At the ML-r2SCAN+rVV10 level, Se17H15BrO2S (P-1) shows a hole mass of 4.9 m_e. According to ML-DFT-r2SCAN, CsSiAgCN2 (P42/mmc) has a hole mass of 0.66 m_e. At the ML-DFT-r2SCAN level, BaSrLiClO2 (Pna21) shows a hole mass of 5.7 m_e. At the ML-r2SCAN+rVV10 level, SiS₂F₁₂ (P1̄, no. 2) shows a hole mass of 16.2 m_e. According to ML-r2SCAN+rVV10, Na₂U₂S₅ (Cmce, no. 64) has a hole mass of 4.9 m_e. According to ML-r2SCAN+rVV10, Ba₃SiS₅ (I4/mcm, no. 140) has a hole mass of 0.93 m_e. According to ML-r2SCAN+rVV10, Ca₃GeS₄ (P6₄22, no. 181) has a hole mass of 0.67 m_e. According to ML-DFT-r2SCAN, ordered Cs₀.₅Na₀.₅BH₄ (P3m1, no. 156) has a hole mass of 5.7 m_e.